- amorphous SrO-doped SnO₂ (12 mol% SrO): ML-r²SCAN (remark: a learned potential made the glass) static dielectric constant ε0 14.3
- a-Se₃₂As₂₉S₂₇Te₁₂: ML-r²SCAN (remark: a learned potential made the glass) static dielectric constant ε0 11.7